Estimates from a network trained on simulations for known or invented materials (not first-principles results):

The (100) surface of NiIn2Se4 (space group C2/m) was studied in ML-r2SCAN, where its work function equals 5.37 eV.

Within ML-r2SCAN, the (101) face of scandium (space group I4/mmm, No. 139) is found to have a work function of 3.32 eV.